Surrogate-model predictions

With ML-estimated r²SCAN+rVV10, we obtain for I4/mcm Nb5Ge3(110) grown on P-3m1 Ti2O(0001) a work of separation of 4.53 J/m².

With ML-estimated r²SCAN+rVV10, we obtain for Pm-3m ZrRh3(100) grown on I4/mmm La2BiO2(103) a work of separation of 2.24 J/m².

Calculations on Pm-3m YbPd(110) grown on P4/mmm CoPt(100) with ML-estimated r²SCAN+rVV10 yield a work of separation of 2.99 J/m².

Calculations on Fd-3m SrPd2(100) grown on P-6m2 WC(10-10) with ML-estimated r²SCAN+rVV10 yield a work of separation of 3 J/m².

With ML-estimated r²SCAN+rVV10, we obtain for Pm-3m FeNi3(111) grown on Fm-3m Rh2P(111) a work of separation of 3.02 J/m².

Calculations on Pm-3m VIr3(100) grown on C2/c BiVO4(010) with ML-estimated r²SCAN+rVV10 (remark: this method failed a lab check: work of separation) yield a work of separation of 2.5 J/m².

With ML-estimated r²SCAN+rVV10, we obtain for P6/mmm YGa2(10-11) grown on P63/mmc Nb4AlC3(0001) a work of separation of 3.38 J/m².

With ML-estimated r²SCAN+rVV10, we obtain for Pnma NiSi(011) grown on I41/amd Sn(110) a work of separation of 1.78 J/m².

With ML-estimated r²SCAN+rVV10, we obtain for Fd-3m YPt2(100) grown on Fm-3m ZrB12(100) a work of separation of 3.89 J/m².

Calculations on the Al(111)–BeAl2O4(100) interface with ML-estimated r²SCAN+rVV10 (remark: this method failed a lab check: a work of adhesion's change between two substrates) yield a work of separation of 1.43 J/m².

With ML-estimated r²SCAN+rVV10, we obtain for Fm-3m Na2Te(111) grown on P3121 Se(10-10) a work of separation of 0.35 J/m².

With ML-estimated r²SCAN+rVV10, we obtain for Fd-3m YNi2(111) grown on P63/mmc C(0001) a work of separation of 1.57 J/m².

With ML-estimated r²SCAN+rVV10, we obtain for Pnma Ni2Si(001) on P4/mmm NbIr(101) a work of separation of 4.38 J/m².

Calculations on I4/mcm Mo5Si3(101) on P-3m1 CaO2H2(0001) with ML-estimated r²SCAN+rVV10 (remark: this method failed a lab check: work of separation) yield a work of separation of 0.79 J/m².

With ML-estimated r²SCAN+rVV10, we obtain for Im-3m Li(111) grown on P-3m1 CaZn2As2(0001) (remark: this method failed a lab check: work of separation) a work of separation of 1.5 J/m².

Calculations on Pm-3m YMg(100) grown on Pm-3m HoTl(110) with ML-estimated r²SCAN+rVV10 yield a work of separation of 2.09 J/m².